At the ML-r2SCAN+rVV10 level, YScTe3Se (P-1, No. 2) (temperature: 300) shows a mean κ_lat at 300 K with no phonon–isotope scattering (r2SCAN phonon BTE) of 1.1 W m⁻¹ K⁻¹. According to ML-DFT-r2SCAN, SrZn3Te4 (I-42m, No. 121) has a mean κ_lat at 300 K with no phonon–isotope scattering (r2SCAN phonon BTE) of 1.1 W m⁻¹ K⁻¹. According to ML-DFT-r2SCAN, Sr3CaLa8H32 (Pm, No. 6) (temperature: 300) has a mean κ_lat at 300 K with no phonon–isotope scattering (r2SCAN phonon BTE) of 4 W m⁻¹ K⁻¹. At the ML-DFT-r2SCAN level, CaGa2Se4 (P21/c) shows a mean κ_lat at 300 K with no phonon–isotope scattering (r2SCAN phonon BTE) of 0.8 W m⁻¹ K⁻¹. According to ML-DFT-r2SCAN, ordered Hf0.5Zr0.5O2 (P-1, No. 2) has a mean κ_lat at 300 K with no phonon–isotope scattering (r2SCAN phonon BTE) of 10 W m⁻¹ K⁻¹. At the ML-DFT-r2SCAN level, YZrO2N (Pna2_1, No. 33) (temperature: 300 K) shows a lattice thermal conductivity κ_pure of isotopically pure material of 7 W m⁻¹ K⁻¹. According to ML-DFT-r2SCAN, ScGaHfO5 (P2_1/m, No. 11) (temperature: 300 K) has a lattice thermal conductivity κ_pure of isotopically pure material of 10 W m⁻¹ K⁻¹. According to ML-DFT-r2SCAN, Ac(OH)Br2 (P21/m) (at 300 K) has a lattice thermal conductivity κ_pure of isotopically pure material of 1.4 W m⁻¹ K⁻¹.